BaZrMg17 in R3m | ML-r2SCAN | stiffness coefficient c11: 80 GPa
MgNiIn4 in I4/mcm | ML-r2SCAN | stiffness coefficient c11: 98 GPa
C4H5ZnN2O4P in P21/c | ML-r2SCAN+rVV10 | stiffness coefficient c11: 42 GPa
Sr3ScP in C2/m | ML-r2SCAN+rVV10 | stiffness coefficient c11: 35 GPa
Ti12Mo3IrPtN10 in P213 | ML-r2SCAN | stiffness coefficient c11: 483 GPa
CsNiCl3-type CsCdBr3 | ML-r2SCAN+rVV10 | stiffness coefficient c11: 29 GPa
KCr(TeO3)2 in R-3 | ML-r2SCAN+U | stiffness coefficient c11: 128 GPa
Sn3O5(SO3) in P1 | ML-r2SCAN | stiffness coefficient c11: 101 GPa
TaWCr2 in Fm-3m | ML-r2SCAN | stiffness coefficient c11: 463 GPa
Cr2ZrSnO6 in R3 | ML-r2SCAN+U | stiffness coefficient c11: 293 GPa
Hf2ZnFe4Co2Pd in P21 | ML-r2SCAN | stiffness coefficient c11: 245 GPa
C11H8Cl2N2O2 in P-1 | ML-r2SCAN+rVV10 | stiffness coefficient c11: 21 GPa
Zr2VGe in P21/m | ML-r2SCAN | stiffness coefficient c11: 195 GPa
SrCaAl8Ag16 in P4/mmm | ML-r2SCAN | stiffness coefficient c11: 131 GPa
Ti3PtAl4 in P4/mmm | ML-r2SCAN | stiffness coefficient c11: 210 GPa
Y3Mg2Cu in P-3m1 | ML-r2SCAN | stiffness coefficient c11: 97 GPa
SrY2O4 in Fddd | ML-r2SCAN | stiffness coefficient c11: 199 GPa
CaGa12O19 in P63mc | ML-r2SCAN | stiffness coefficient c11: 333 GPa
NbFeSi2 in Immm | ML-r2SCAN | stiffness coefficient c11: 362 GPa
Y4SiTeSe2 in P2/m | ML-r2SCAN+rVV10 | stiffness coefficient c11: 132 GPa
Y2Co2GaSi in P-6m2 | ML-r2SCAN | stiffness coefficient c11: 162 GPa
Ir8Ge2As in C2/m | ML-r2SCAN | stiffness coefficient c11: 410 GPa
CuPtZn in Cm | ML-r2SCAN | stiffness coefficient c11: 260 GPa
Ag3Bi3MnSe8 in R-3m | ML-r2SCAN+rVV10 | stiffness coefficient c11: 93 GPa
VFe4Ni2Pd2Rh5 in C2/m | ML-r2SCAN | stiffness coefficient c11: 304 GPa
ordered Al6.5Ga6.5Se3 in C2/m | ML-r2SCAN | stiffness coefficient c11: 91 GPa
ReSi3TcW3Se16 in P2/m | ML-r2SCAN+rVV10 and r2SCAN | stiffness coefficient c11: 135 GPa
Nd3UO6Br3 in P63/m | ML-r2SCAN | stiffness coefficient c11: 117 GPa
Lu2HfAlN in P4/mmm | ML-r2SCAN | stiffness coefficient c11: 238 GPa
CaNiSi2O6 in Pnna | ML-r2SCAN+U | stiffness coefficient c11: 188 GPa
CaTm2FeO5 in Pnma | ML-r2SCAN+U | stiffness coefficient c11: 247 GPa
RhPSe in P213 | ML-r2SCAN | stiffness coefficient c11: 346 GPa